Estimates, from a fitted model

# ML-estimated band gap [eV]; ML-estimated Debye temperature [K]
RbBa2Nb3O10 3.26 380
Rb4PbCl6 4.30 150
RbZn(BiO2)3 2.72 220
Ca3As3B 1.37 280
GaBi2H15C5F4 3.35 200
Mn2CaF6 8.21 410
Mo0.1W0.9SCl4 (P-1, #2) 2.02 140
Rb3Nb2SiSe11 1.55 160
SbSe3 1.31 170
BiH56N4Cl9F24 5.56 230
K3As0.2P0.8S4 (Pnma, #62) 3.26 210
Cs2SnI5.7Br0.3 1.27 100
Cs0.98Rb0.02Cl (Fm-3m, #225) 8.26 150
C0.6N0.4 4.59 450
VSbPt 0.45 240
Rb3SmAs2Se8 1.64 150